# A fitted model's guesses for materials that may not exist (not calculations)

ML-r2SCAN+rVV10 with HSE06 band edges run on orthorhombic Bi2S3(100) with a hexagonal LiNbO2(0001) overlayer finished: valence offset (film less substrate) = 1.97 eV
ML-r2SCAN+rVV10 run on zirconium hafnium barium oxynitride glass (Hf/(Zr+Hf+Ba) = 0.32, Ba/(Zr+Hf+Ba) = 0.27, N/(N+O) = 0.1) (remark: a learned potential made the glass) finished: density = 6.50 g/cm³